Estimates from a network trained on simulations for real and hypothetical materials (not simulated directly).

Sr4Li6TaFe4N9 in Pnma
functional: ML-DFT-r2SCAN
rigidity modulus: 54 GPa

P-3m1 La2O3 (01-11) covered by Fm-3m Rb2S (111)
functional: ML-r2SCAN+rVV10
remark: this method failed a lab check
separation work: 0.33 J/m²

tetragonal Sc2GeSe in P4/mmm
functional: ML-DFT-r2SCAN
compression modulus: 83 GPa

P42/mnm V8N(110) on Pa-3 FeS2(100)
functional: ML-r2SCAN+rVV10 with HSE06 band edges
remark: this method failed a lab check
n-SBH: 0.41 eV